A fitted model's guesses for known or invented materials (not calculations)

We ran ML-r2SCAN+rVV10 with HSE06 band edges on a WC(112̄0) [P6̄m2] contact on Si₂N₂O(010) [Cmc2₁] (remark: this method failed a lab check) and found that its n-type Schottky barrier is 3.80 eV.
When Pnma Co2Si(001) on Fm-3m RbH(100) is calculated with ML-r2SCAN+rVV10 with HSE06 band edges (remark: this method failed a lab check), the n-type Schottky barrier is 0.89 eV.
When a LaCuO₃(112̄0) [R3̄c] contact on SiGe(110) [F4̄3m] is calculated with ML-r2SCAN+rVV10 with HSE06 band edges (remark: this method failed a lab check), the n-type Schottky barrier is 0.82 eV.
We ran ML-r2SCAN+rVV10 with HSE06 band edges on a WB₂(0001) [P6₃/mmc] contact on CaZn₂P₂(0001) [P3̄m1] (remark: this method failed a lab check) and found that its n-type Schottky barrier is 0.56 eV.
We ran ML-r2SCAN+rVV10 with HSE06 band edges on I4/mcm CoSn2(101) on R-3m AgScO2(01-12), fit 2 (remark: this method failed a lab check) and found that its n-type Schottky barrier is 1.28 eV.
We ran ML-r2SCAN+rVV10 with HSE06 band edges on a LaPt₂(111) [Fd3̄m] contact on GaSe(0001) [P6̄m2] (remark: this method failed a lab check) and found that its n-type Schottky barrier is 0.86 eV.
When a Zn(0001) [P6₃/mmc] contact on YF₃(010) [Pnma] is calculated with ML-r2SCAN+rVV10 with HSE06 band edges (remark: this method failed a lab check), the n-type Schottky barrier is 3.32 eV.
When a TbAs(100) [Fm3̄m] contact on Si(111) [Fd3̄m] is calculated with ML-r2SCAN+rVV10 with HSE06 band edges (remark: this method failed a lab check; 4f levels left out), the n-type Schottky barrier is 0.52 eV.
We ran ML-r2SCAN+rVV10 with HSE06 band edges on I4/mmm WSi2(001) on Pbcn MgTe2O5(110), fit 2 (remark: this method failed a lab check) and found that its n-type Schottky barrier is 1.76 eV.
When a V(110) [Im3̄m] contact on MgCN₂(011̄2) [R3̄m] is calculated with ML-r2SCAN+rVV10 with HSE06 band edges (remark: this method failed a lab check), the n-type Schottky barrier is 1.58 eV.
We ran ML-r2SCAN+rVV10 with HSE06 band edges on a Ni₃C(101̄4) [R3̄c] contact on Au₂O₃(010) [Fdd2], coincidence cell 2 (remark: this method failed a lab check) and found that its n-type Schottky barrier is 1.29 eV.
When a NiSb(101̄0) [P6₃/mmc] contact on SrMg₂Sb₂(101̄1) [P3̄m1], coincidence cell 2 is calculated with ML-r2SCAN+rVV10 with HSE06 band edges (remark: this method failed a lab check), the n-type Schottky barrier is 1.03 eV.